Within ML-r2SCAN meta-GGA, the (110) surface plane of monoclinic Hf<sub>2</sub>In<sub>2</sub>O<sub>7</sub> (No. 12) is found to have an ionisation energy of 7.17 eV.

The (101) surface of Sr3Ga2P4 (C2/c) was studied in ML-r²SCAN+U, where its ionisation energy equals 3.91 eV.